Surrogate-model predictions

With estimated HSE06, we obtain for the N_O-V_O complex in monoclinic HfO2 (remark: shallow levels aren't counted) an energy of the +1/0 transition below the conduction band bottom of 1.65 eV.
Calculations on As on Al's site next to Ti on Al's site in wurtzite AlN [P63mc] with surrogate HSE06 (remark: shallow levels aren't counted) yield a depth of the -1/-2 level below the CBM of 0.67 eV.
With ML-estimated HSE06, we obtain for the Ga-on-Si substitution next to one Cr atom in place of a host Si atom in 4H-SiC (remark: shallow levels aren't counted) a ε(-1/-2) measured down from the conduction band edge of 0.3 eV.
With surrogate HSE06, we obtain for the 1NN complex of interstitial Cl with the In_Y substitutional defect in cubic Y2O3 [Ia-3] (remark: shallow levels aren't counted) a transition level below conduction band (+1/0) of 3.57 eV.
Calculations on a complex of Mn at a Sn site and an extra, interstitial Mn atom in tetragonal rutile SnO2 with ML-predicted HSE06 (remark: shallow levels aren't counted) yield a +4/+3 level below the conduction band minimum of 2.75 eV.
With surrogate HSE06, we obtain for Ag on the W site paired with Nb replacing a W atom in 2H-WS2 [P63/mmc] (remark: shallow levels aren't counted) a E_C − ε(-2/-3) of 0.14 eV.
With ML-estimated HSE06, we obtain for a potassium atom occupying an indium site paired with substitutional nitrogen on the phosphorus sublattice in zinc-blende InP [F-43m] (remark: shallow levels aren't counted) a CBM-referenced depth of ε(-1/-2) of 0.74 eV.
With ML-predicted HSE06, we obtain for an Ag_Si substitution paired with selenium in place of one silicon atom in Si-I (remark: shallow levels aren't counted) a depth of the +2/+1 level below the CBM of 1.12 eV.
Calculations on the P_Si-Na_i complex in α-quartz SiO2 [P3221] with ML-estimated HSE06 (remark: shallow levels aren't counted) yield a 0/-2 level below the conduction band minimum of 0.28 eV.